# Estimates from a network trained on simulations for real and hypothetical materials (not calculations)

We ran ML-r²SCAN on amorphous SiO2/HfO2 with an oxide layer of 75% Po and 25% Rb (remark: a learned potential made the glass; this method failed a lab check; the HfO2 is largely crystalline) and found that its ΔVth is -1.218 V. We ran ML-r²SCAN on the a-SiO₂/a-HfO₂ interface with UO_x interlayer (remark: a learned potential made the glass; this method failed a lab check; the HfO2 is largely crystalline) and found that its ΔVth is -0.257 V. We ran ML-r²SCAN on the a-SiO₂/a-HfO₂ heterostructure with a ternary oxide interlayer of 75 cation% Lu and 25 cation% Sr (remark: a learned potential made the glass; this method failed a lab check; the HfO2 is largely crystalline) and found that its ΔVth is -0.497 V. When the a-SiO₂/a-HfO₂ heterostructure with a ternary oxide interlayer of 75 cation% Ge and 25 cation% Ag is calculated with ML-r²SCAN (remark: a learned potential made the glass; this method failed a lab check; the HfO2 is largely crystalline), the ΔVth is -0.489 V. When amorphous SiO2/HfO2 with an oxide layer of 75% Tl and 25% Y is calculated with ML-r²SCAN (remark: a learned potential made the glass; this method failed a lab check; the HfO2 is largely crystalline), the ΔVth is -1.024 V. When amorphous SiO2/HfO2 with an oxide layer of 50% Eu and 50% Pr is calculated with ML-r²SCAN (remark: a learned potential made the glass; this method failed a lab check; the HfO2 is largely crystalline), the ΔVth is -0.529 V. We ran ML-r²SCAN on the a-SiO₂/a-HfO₂ heterostructure with a ternary oxide interlayer of 75 cation% Sn and 25 cation% Na (remark: a learned potential made the glass; this method failed a lab check; the HfO2 is largely crystalline) and found that its ΔVth is -0.449 V. We ran ML-r²SCAN on the a-SiO₂/a-HfO₂ heterostructure with a ternary oxide interlayer of 75 cation% Ho and 25 cation% Gd (remark: a learned potential made the glass; this method failed a lab check; the HfO2 is largely crystalline) and found that its ΔVth is -0.367 V. When the a-SiO₂/a-HfO₂ heterostructure with a ternary oxide interlayer of 75 cation% Sn and 25 cation% B is calculated with ML-r²SCAN (remark: a learned potential made the glass; this method failed a lab check; the HfO2 is largely crystalline), the ΔVth is -0.041 V. We ran ML-r²SCAN on the a-SiO₂/a-HfO₂ heterostructure with a ternary oxide interlayer of 50 cation% In and 50 cation% Tb (remark: a learned potential made the glass; this method failed a lab check; the HfO2 is largely crystalline) and found that its ΔVth is -0.268 V. We ran ML-r²SCAN on amorphous SiO2/HfO2 with an oxide layer of 75% P and 25% Ce (remark: a learned potential made the glass; this method failed a lab check; the HfO2 is largely crystalline) and found that its ΔVth is -0.635 V. When an amorphous SiO₂/HfO₂ stack with an oxide layer whose cations are 50% aluminum and 50% titanium at a combined areal density of 10.9×10¹⁴ cm⁻² is calculated with ML-r²SCAN (remark: a learned potential made the glass; this method failed a lab check; the HfO2 is largely crystalline), the ΔVth is 0.081 V. We ran ML-r²SCAN on the a-SiO₂/a-HfO₂ heterostructure with a ternary oxide interlayer of 75 cation% Mo and 25 cation% W (remark: a learned potential made the glass; this method failed a lab check; the HfO2 is largely crystalline) and found that its ΔVth is -0.223 V. When the a-SiO₂/a-HfO₂ heterostructure with a ternary oxide interlayer of 75 cation% Eu and 25 cation% Ce is calculated with ML-r²SCAN (remark: a learned potential made the glass; this method failed a lab check; the HfO2 is largely crystalline), the ΔVth is -0.434 V. We ran ML-r²SCAN on the a-SiO₂/a-HfO₂ heterostructure with a ternary oxide interlayer of 50 cation% Ca and 50 cation% P (remark: a learned potential made the glass; this method failed a lab check; the HfO2 is largely crystalline) and found that its ΔVth is -0.561 V. When amorphous SiO2/HfO2 with an oxide layer of 75% Ti and 25% B is calculated with ML-r²SCAN (remark: a learned potential made the glass; this method failed a lab check; the HfO2 is largely crystalline), the ΔVth is -0.097 V.